ML-r2SCAN+rVV10 with HSE06 band edges predicts that an O_Te center in BaPdTe (barium palladium telluride) (I41md) (in the growth that favours it most) (remark: further charges may be stable) has a formation energy with Fermi level in mid gap of 2.57 eV. an ML model of the study of a defect (r2SCAN, against HSE06's band edges) gives a H_i center in As1 B2 P1 (I-42d) (remark: further charges may be stable) a defect's formation energy in mid-gap, under the growth that favours it of 3.19 eV.